Crystal  Symmetry  Functional  Highest electromechanical coupling constant K² (thickness mode) [%]
Ag2SiSrTe4  No. 23  ML-r²SCAN  0.98
La2HfO5  Cmc21  ML-r²SCAN  1.49